Read every value below as a machine-learned estimate of what the stated method would give, not as a calculation or measurement. Some random noise has been added.

The total binding energy that estimated DFT-HSE06 assigns to the vacancy-centred Al3V cluster in diamond-cubic germanium (Fd-3m) (remark: all defects neutral) is about 1.67 eV.
System: Na on Ge's site next to interstitial Al in zinc-blende SiGe (F-43m, an ordered alloy); functional: estimated DFT-HSE06; binding energy for neutral defects (positive means attraction): 4.5 eV.
Modelling Ru_{Si}–Sc_{Si} in zinc blende Si0.5Ge0.5 (F-43m, #216, an ordered alloy) with estimated DFT-HSE06, one finds that the E_bind for neutral defects (> 0 is attractive) is 0.56 eV.
Within the estimated DFT-HSE06 approximation, the binding energy (positive if they attract) (between neutral defects) for a nearest-neighbor Fe_i–Au_i pair in zinc-blende SiGe (F-43m, an ordered alloy) takes the value about 1.1 eV.
